According to ML-DFT-r2SCAN, orthorhombic RbFe₂S₃ [Cmcm, No. 63] (300 K) has an isotopically pure lattice thermal conductivity of 1.46 W/(m K). At the ML-r2SCAN+rVV10 level, trigonal Y₂Sn₂Se₅ [P-3m1, No. 164] (300 K) shows an isotopically pure lattice thermal conductivity of 1.67 W/(m K).